Estimates for ideal, clean interfaces

Formula, Method, Remark, Interfacial work of separation [J m-2]
β-WP2(021)/cubic TiN(100) interface, estimated r2SCAN+rVV10, -, 1.7
hexagonal CaAgP(10-10)/cubic Cs2SnCl6(111) interface, estimated r2SCAN+rVV10, -, 0.8
orthorhombic Ba2ZnSb2(010)/cubic Cs2SnCl6(100) interface, estimated r2SCAN+rVV10, -, 0.3
orthorhombic CrSBr(001)/trigonal MgBe2N2(10-11) interface, estimated r2SCAN+rVV10, -, 0.4
Fm-3m Ca(100) on Fm-3m Pt(110), estimated r2SCAN+rVV10, -, 4.2
Fdd2 Y3Ge5(001) on R-3m RbDyO2(0001), estimated r2SCAN+rVV10, this method failed a lab check: work of separation, 0.3
orthorhombic PtSi(101)/trigonal Li2CeP2(0001) interface, estimated r2SCAN+rVV10, this method failed a lab check: work of separation, 1.2
rock-salt MgO(100)/cubic KZnF3(110) interface, estimated r2SCAN+rVV10, -, 0.6
hexagonal CrSb(0001)/C15 HfMo2(100) interface, estimated r2SCAN+rVV10, -, 3.4
cubic TiNiSn(100)/cubic GaAs(110) interface, estimated r2SCAN+rVV10, -, 1.6
rock-salt TbN(100)/cubic Rb2O(110) interface, estimated r2SCAN+rVV10, -, 0.8
monoclinic CuAl(001)/tetragonal BaHfN2(001) interface, estimated r2SCAN+rVV10, this method failed a lab check: work of separation, 1.3
Ir(001) in contact with MgF2(101), estimated r2SCAN+rVV10, this method failed a lab check: a work of adhesion's change between two substrates, 0.7
hexagonal Be(0001)/body-centered tetragonal In(110) interface, estimated r2SCAN+rVV10, -, 1.4
δ-Ni2Si(101)/tetragonal AgInS2(110) interface, estimated r2SCAN+rVV10, this method failed a lab check: work of separation, 1.7
fcc Co(100)/cubic HfPdSn(100) interface, estimated r2SCAN+rVV10, this method failed a lab check: work of separation, 3.4
tetragonal NbAs(101)/orthorhombic ScGe(001) interface, estimated r2SCAN+rVV10, -, 2.2
monoclinic Sr2Ru3O10(10-1)/tetragonal ZrAl3(001) interface, estimated r2SCAN+rVV10, -, 4.7
tetragonal Ba2SnO4(001)/cubic RuS2(100) interface, estimated r2SCAN+rVV10, -, 0.5
orthorhombic PdSi(011)/orthorhombic Cs2Se3(110) interface, estimated r2SCAN+rVV10, this method failed a lab check: work of separation, 0.8
Sc(0001) in contact with O-ended PtCoO2(0001), estimated r2SCAN+rVV10, "this method has passed no lab check, and failed one on pairs that react", 6.4
cubic PdCu3(110)/cubic YNiBi(110) interface, estimated r2SCAN+rVV10, this method failed a lab check: work of separation, 2.7
Fd-3m HfW2(100) on C2/c Cu6Sn5(001), estimated r2SCAN+rVV10, -, 3.8
I4/mcm Mo5Si3(101) on C2/m Nb2Se(100), estimated r2SCAN+rVV10, -, 2.8